A fitted model's guesses for real and hypothetical materials (not simulated directly)

Formula; Space group; System; Functional; Work function φ [eV]
rhodium germanide RhGe; P21/c; (001) face; ML-DFT-r2SCAN; 4.56
gold germanide AuGe2; P6/mmm; (21-30) face; ML-DFT-r2SCAN; 4.51